Surrogate-model predictions

zirconia (P4$_2$/nmc, no. 137), O-vacancy-assisted migration of O-site Se, tetragonal, neutral by estimated r²SCAN → migration barrier 3.64 eV
tantalum (Im-3m, no. 229), Ta-vacancy-assisted migration of Ta-site Lu, bcc by ML-r²SCAN → migration barrier 1.04 eV
ZB gallium arsenide, F–Be complex (FAs–BeGa) by estimated HSE → association energy for Fermi energy at mid-gap (> 0 is attractive) 1 eV
HZO (Pc, no. 7), Cu–Li complex (Cu$_{i}$–Li$_{Hf}$), ordered alloy by estimated HSE → association energy for Li$_{Hf}^{-2}$ + Cu$_{i}^{+2}$ ⇌ (Li$_{Hf}$–Cu$_{i}$)$^{0}$ (> 0 is attractive) 2.33 eV